- Sc$_{3}$RuC$_{4}$/AlSb (001): ML-DFT (r2SCAN) interface energy 0.2 J/m²